Estimates, from a fitted model

Each compound, then its ML-estimated thermal conductivity [W/mK]
HfH4, 14.7
Sr(ClO3)2, 1.69
Ba2Ca2Y2Si6O19, 1.97
KTa(PO4)2, 3.03
Ca0.99Mg0.01CO3, 2.31
Dy1.98Ni0.02O3, 7.4
RbAsO3, 2.18
AgGe2P3, 3.79
Lu3B5S12, 2.74
Sr2Er0.8Y0.2RuO6, 2.32
ZrCu2O3, 2.23
tetragonal Mg(FeTe2)2 [I-4], 2.17
Mg2Ge0.41Si0.59, 4.02
tetragonal Rh2SeO6 [P4_2/mnm], 10.2
CsHg, 0.93
HfSbRu, 10.4